Formula & Functional & Remark & Electron barrier [eV] \\
\hline
cubic HfRu(110)/hexagonal CrSi$_2$(10$\bar{1}$0) interface & ML-r2SCAN+rVV10 with HSE06 band edges & this method failed a lab check & 1.1 \\
L12 VIr$_3$(100)/perovskite GdScO$_3$(110) interface & ML-r2SCAN+rVV10 with HSE06 band edges & this method failed a lab check; 4f levels left out & 2.8 \\